# Approximate values from a learned model for real and hypothetical materials

| Compound | Symmetry | Case | Method | Remark | Result |
|---|---|---|---|---|---|
| cubic In1 Nb3 Pd14 Ti1(111) surface | Fm-3m | - | ML-DFT (r2SCAN) | - | work function 4.72 eV |
| Al0.1875Ga0.8125As0.375Sb0.625/InAs0.6875P0.3125 on InAs(110) | - | - | ML-HSE06 + spin-orbit coupling | this method failed a lab check | electron barrier from the first layer into the second -0.51 eV |
| Pb8Ce3Te5O32 | P-1 | - | ML-DFT (r2SCAN) | - | mean lattice thermal conductivity with one isotope of each element at 300 K by the Boltzmann equation in r2SCAN 1.67 W/(m K) |
| hexagonal Mo1 Ta9 Te1 W1 | P6_3mc | - | ML-DFT (r2SCAN) | - | mean linear thermal expansion at 300 K 6.2 ppm/K |
| Pd2Si/6H-SiC (000-1) Schottky contact | - | - | ML-DFT (r2SCAN) | - | interface energy 1.84 J/m² |
| α-chromium metal | - | Si in dilute solid solution | ML-DFT (r2SCAN) | - | heat of solution from its element -0.51 eV |
| Sc0.56Y0.24Ge0.2O1.6 glass | - | - | ML-DFT (r2SCAN) | a learned potential made the glass | predicted gap with tail states 4.03 eV |
| tetragonal Cr1 La1 O6 Y1(101) surface | P4/nmm | from the bulk band edges | ML-hybrid DFT (HSE06) | - | ionization energy 7.27 eV |
| Ti3C2Cl2/monolayer PdSe2 | - | - | ML-r²SCAN+rVV10 with HSE06 band edges | this method failed a lab check | electron barrier 0.92 eV |
| Fe7Ga5Al19 | Pc | - | ML-hybrid DFT (HSE06) | - | predicted band gap 0.34 eV |
| orthorhombic B3 Be1 Ta4(010) surface | Amm2 | - | ML-DFT (r2SCAN) | - | surface energy 3.64 J/m2 |
| amorphous Sn57La36Zr7 oxynitride with 20% N | - | - | ML-r²SCAN+rVV10 | a learned potential made the glass | Young's modulus 96 GPa |
| Ba0.48Zr0.42Si0.1O1.52 glass | - | - | ML-r²SCAN+rVV10 | a learned potential made the glass | density 5.08 g/cm³ |
| Bi2O2(SeO4) | C2/c | - | ML-DFT (r2SCAN) | without LO-TO splitting | highest zone-center phonon frequency 842 cm-1 |
| hexagonal C2 Mo1 Sc1 | P6_3/mmc | neutral vacant C site (Va_C), in the carbon-rich limit | ML-DFT (r2SCAN) | - | formation energy -0.14 eV |
| Mg2ScIn2Ga2 | Cmm2 | - | ML-DFT (r2SCAN) | - | plasma frequency 4.85 eV |
| Ca2Ta3Mn8Ge16 | Immm | (013) surface | ML-DFT (r2SCAN) | - | surface energy 1.10 J/m2 |
| Ca3Cr/a-ZrO2 interface | - | - | ML-DFT (r2SCAN) | a learned potential made the glass; this method failed a lab check | effective work function 3.56 eV |
| fluorite-type BaF2 (110)/Ir (111) interface | - | - | ML-r²SCAN+rVV10 | this method failed a lab check | work of separation 0.47 J/m² |
| crystalline MoWC2/a-Al2O3 interface | - | - | ML-DFT (r2SCAN) | a learned potential made the glass; this method failed a lab check | effective work function 4.19 eV |
| orthorhombic Mo8 Nb1 W3 | Cmmm | - | ML-DFT (r2SCAN) | - | bulk modulus 278 GPa |
| Al3Si/a-HfO2 interface, with 2 O/nm² at the interface | - | - | ML-DFT (r2SCAN) | a learned potential made the glass; this method failed a lab check | effective work function 3.55 eV |
| InGa3O6 | P-1 | interstitial As | an ML model of the study of a defect (r²SCAN, against HSE06's band edges) | further charges may be stable | defect's formation energy in mid-gap, under the growth that favours it 2.04 eV |
| orthorhombic Nb1 Os1 Ti1 | Cmcm | - | ML-DFT (PBEsol) | - | phonon-limited resistivity at 300 K 8.8 μΩ cm |